Approximate values: calculated results with some random noise added.

For the migration barrier (within the (0 0 1) plane) for Ga_i diffusion in rhombohedral lithium metatantalate (3+ charge state), the approximate r2SCAN meta-GGA value is 2.34 eV.
Entry for Cr migration by the interstitial mechanism in Ga2O3 (C2/m, β-phase, charge +3, unpaired electrons: 3) (remark: In r2SCAN a form with the displaced host atom further from the guest, or the host further rearranged, lies up to 0.3 eV below the lowest compact form; By the program's test, r2SCAN's top is a crossing of two electronic states, and not a smooth saddle): approximate r2SCAN meta-GGA migration barrier (along [0 0 1]) = 1.64 eV.
Applied to Ag_i diffusion in corundum aluminum(III) oxide (2+ charge state, unpaired electrons: 1), approximate r2SCAN meta-GGA gives the migration barrier (in all three dimensions) as about 2.47 eV.
Modelling Sb_i diffusion in diamond-cubic carbon (1+ charge state, unpaired electrons: 2) (remark: The final single points moved r2SCAN's barrier by +0.16 eV, so it depends on the k-points, or on which electronic state a run finds; If the spin changes on the way, to 0 unpaired electrons, the barrier in r2SCAN could be as low as 5.20 eV; If the spin changes on the way, to 0 unpaired electrons, the barrier in HSE06 could be as low as 5.27 eV) with approximate r2SCAN meta-GGA, one finds that the migration barrier (in all three dimensions) is 6.2 eV.
In this work, the migration barrier (in all three dimensions) for C migration by the vacancy mechanism in SiO2 (P3221, α-quartz, on O's site, paired with a vacancy of O, charge 0, unpaired electrons: 2) (remark: The r2SCAN search in the smaller supercell gave a path whose top lies 0.2 eV above this path's highest saddle in that same cell) at the approximate HSE06 hybrid DFT level is 4.65 eV.
If approximate r2SCAN meta-GGA is used for vacancy-mediated tungsten diffusion on the titanium sublattice in rutile titanium(IV) oxide (2- charge state), the resulting migration barrier (along [0 0 1]) is about 2.56 eV.
[approximate r2SCAN meta-GGA] The migration barrier (in all three dimensions) for vacancy-mediated scandium diffusion on the boron sublattice in zinc-blende boron nitride (3- charge state) is about 4.13 eV.
The migration barrier (in all three dimensions) obtained with approximate HSE06 hybrid DFT for F_i diffusion in tetragonal zirconium(IV) oxide (1- charge state) (remark: With this defect the whole of the smaller supercell can distort from the tetragonal structure, and fall in r2SCAN by 0.4 eV) is about 0.92 eV.
Question: For Au_i diffusion in wurtzite zinc monoxide (1+ charge state), what is the migration barrier (in all three dimensions) in approximate r2SCAN meta-GGA? Answer: about 1.05 eV.
For the migration barrier (along [0 1 0]) of Ta_i diffusion in θ-aluminum(III) oxide (5+ charge state) (remark: r2SCAN's barrier changed by +0.77 eV from the smaller supercell to the larger, so it may not be converged in the cell's size; In r2SCAN a form with the displaced host atom further from the guest, or the host further rearranged, lies up to 0.3 eV below the lowest compact form; The r2SCAN search in 240 sites also met a path whose top is at only about 2.1 eV), approximate r2SCAN meta-GGA yields 2.15 eV.
The approximate r2SCAN meta-GGA result for the migration barrier (along [1 0 0]) of Pt_i diffusion in ordered ferroelectric Hf0.5Zr0.5O2 (neutral charge state) is 1.2 eV.
At the approximate HSE06 hybrid DFT level, the migration barrier (in all three dimensions) for S migration by the vacancy mechanism in ZnSe (F-43m, zinc-blende, on Se's site, paired with a vacancy of Se, charge +2) is 2.1 eV.
In this work, the migration barrier (in all three dimensions) for Se migration by the vacancy mechanism in InP (F-43m, zinc-blende, on P's site, paired with a vacancy of P, charge +2) (remark: The guest and the vacancy have formal charges of one sign, so they may repel, and be kept together only by the definition) at the approximate r2SCAN meta-GGA level is about 1.91 eV.
